| formula | symmetry | system | theory | activation barrier for hopping [eV] |
|---|---|---|---|---|
| Bi2Mg2Ba2O | I4/mmm, No. 139 | Ba hopping between interstitial positions, ion charge: 2, path: the easiest | ML-r2SCAN+rVV10 on a learned potential's paths | 0.96 |
| NpCuAgPt2Se6 | P1 | Ag migration by the vacancy mechanism, charge: 2, path: the easiest | ML-HSE06 on a learned potential's paths | 0.90 |